Machine-learning estimates, not calculations

Within estimated HSE06, the nearest-neighbour configuration of an extra K atom between lattice sites and Ti occupying one Ga site in β-Ga2O3 (remark: shallow levels aren't counted) is found to have a transition level below conduction band (+2/+1) of 1.05 eV. Within ML-estimated HSE06, silver on the silicon site next to interstitial hydrogen in zinc-blende SiGe (an ordered alloy) (remark: shallow levels aren't counted) is found to have an energy of the -1/-2 transition below the conduction band bottom of 0.23 eV. A single Ni interstitial as a nearest neighbour of N at a site normally held by O in monoclinic HfO2 (space group P21/c) was studied in ML-estimated HSE06 (remark: shallow levels aren't counted), where its ε(+5/+4) measured down from the conduction band edge equals 4.79 eV. A complex of arsenic on the aluminum site and fluorine replacing an oxygen atom in θ-Al2O3 was studied in ML-HSE06 (remark: shallow levels aren't counted), where its +1/-1 transition level relative to the CBM (downward) equals 1.62 eV. F on O's site next to Ta on Ti's site in rutile (TiO2) was studied in ML-estimated HSE06 (remark: shallow levels aren't counted), where its +1/0 thermodynamic level below the CBM equals 0.25 eV. Within ML-estimated HSE06, the 1NN complex of one Si atom in place of a host O atom with Ba substituting for Zr in monoclinic ZrO2 (remark: shallow levels aren't counted) is found to have a distance of the +6/+4 level below the conduction band of 4.43 eV. A single Li interstitial directly beside an extra Fe atom between lattice sites in low quartz (SiO2) was studied in ML-estimated HSE06 (remark: shallow levels aren't counted), where its ε(+3/+2) measured down from the conduction band edge equals 7.01 eV. Within estimated HSE06, a single Al atom replacing Ge and Mg on the Ge sublattice on neighbouring sites in quartz-type GeO2 (remark: shallow levels aren't counted) is found to have a transition level below conduction band (+1/0) of 4.4 eV. Within estimated HSE06, a Ba atom occupying a La site next to N replacing an O atom in hexagonal La2O3 (space group P-3m1) (remark: shallow levels aren't counted) is found to have a +4/+3 level below the conduction band minimum of 4.04 eV. Within surrogate HSE06, As occupying one Ga site as a nearest neighbour of the Be-on-Ga substitution in zinc-blende GaAs (remark: shallow levels aren't counted) is found to have a ε(0/-1) measured down from the conduction band edge of 0.26 eV. The nearest-neighbour configuration of Be substituting for Si and Si on the N sublattice in β-Si3N4 (space group P63/m) was studied in estimated HSE06 (remark: shallow levels aren't counted), where its +3/+2 transition level relative to the CBM (downward) equals 4.73 eV. Within ML-HSE, a defect pair of a potassium dopant on a silicon site and a vanadium dopant on a silicon site in 4H-SiC (remark: shallow levels aren't counted) is found to have a charge-state transition level (−2/−3) under the CBM of 0.53 eV. Within surrogate HSE06, one Cr atom in an interstitial position directly beside Sb on the Al sublattice in rhombohedral LaAlO3 (remark: shallow levels aren't counted) is found to have a distance of the +5/+4 level below the conduction band of 3.98 eV.